Predictions of a model fitted to DFT for materials that may not exist.

With ML-r²SCAN+rVV10 with HSE06 band edges, we obtain for Rh_Se in SeS (space group Pnma, No. 62) (remark: further charges may be stable) a transition level ε(0/−1) measured from the VBM of 1.18 eV. Calculations on intermetallic VNi4Ru (space group Cmcm, No. 63) with ML-r2SCAN meta-GGA yield a bulk modulus B0 of 241 GPa. With ML-r2SCAN meta-GGA, we obtain for intermetallic Y9ZnCu2Pd6 (space group P-1, No. 2) an intraband plasma frequency of 3.29 eV. With ML-r²SCAN+U, we obtain for NiRuRh2O6 (space group R3) a bulk modulus B0 of 227 GPa.